Estimates from a network trained on simulations for materials that may not exist

When HfTiMnCo [P4mm] is calculated with ML-DFT-r2SCAN, the elastic constant (C33) is 318 GPa.
We ran ML-DFT-r2SCAN on Ni₂Zr₂Ge [C2/m] and found that its elastic constant (C33) is 224 GPa.
When Y₁₀Ag₂Ru₃Rh₅ [Amm2] is calculated with ML-DFT-r2SCAN, the elastic constant (C33) is 151 GPa.
When AgHf3Ti6S18 [P-3m1] is calculated with ML-DFT-r2SCAN, the elastic constant (C33) is 30 GPa.
When Cs₂Ge₂Se₅ [C2/c] is calculated with ML-r2SCAN+rVV10, the elastic constant (C33) is 23 GPa.
We ran ML-DFT-r2SCAN on CaLa₂Hf₂Ga₃CuPt₆ [I4̄m2] and found that its elastic constant (C33) is 165 GPa.
We ran ML-DFT-r2SCAN on Sc₂CoSi₂ [C2/m] and found that its elastic constant (C33) is 244 GPa.
When FeCo₂Cu₃ [P4/mmm] is calculated with ML-DFT-r2SCAN, the elastic constant (C33) is 214 GPa.
We ran ML-DFT-r2SCAN on Ce6Sc3Tl10P6Pd12 [P42/mnm] and found that its elastic constant (C33) is 125 GPa.
We ran ML-DFT-r2SCAN on Sr₂As₂O₇ [P1̄] and found that its elastic constant (C33) is 110 GPa.
When Sr₂NpPa₃S₁₂O₆ [I4/mmm] is calculated with ML-DFT-r2SCAN, the elastic constant (C33) is 103 GPa.
When FeAg₂Al₃ [P4/mmm] is calculated with ML-DFT-r2SCAN, the elastic constant (C33) is 154 GPa.
We ran ML-r2SCAN+rVV10 on LiRuF₄ [P2₁/c] and found that its elastic constant (C33) is 119 GPa.
We ran ML-DFT-r2SCAN on Mg₃CdGa₈S₁₆ [Pm] and found that its elastic constant (C33) is 78 GPa.
When MnNb₃Ir₆Ru₄Pt₃ [I4/m] is calculated with ML-DFT-r2SCAN, the elastic constant (C33) is 474 GPa.
We ran ML-r2SCAN+rVV10 on Y₁₄SnGeP₈S₄ [I4̄m2] and found that its elastic constant (C33) is 172 GPa.
We ran ML-DFT-r2SCAN on AuAg5In2 [I4/mmm] and found that its elastic constant (C33) is 110 GPa.
When YCrPt4 [Cmmm] is calculated with ML-DFT-r2SCAN, the elastic constant (C33) is 322 GPa.
We ran ML-DFT-r2SCAN on Y₆Ti₅In [Immm] and found that its elastic constant (C33) is 94 GPa.
We ran ML-DFT-r2SCAN on Cr₂Fe₃Sn₂ [R3m] and found that its elastic constant (C33) is 180 GPa.
When Au₃Cu [Immm] is calculated with ML-DFT-r2SCAN, the elastic constant (C33) is 178 GPa.
We ran ML-DFT-r2SCAN on Pd3Zn2In [P4/mmm] and found that its elastic constant (C33) is 162 GPa.
When RbLi₂Sc₃O₆ [P3̄m1] is calculated with ML-r2SCAN+rVV10, the elastic constant (C33) is 203 GPa.
We ran ML-DFT-r2SCAN on BeSiN₂ [I4̄2d] and found that its elastic constant (C33) is 407 GPa.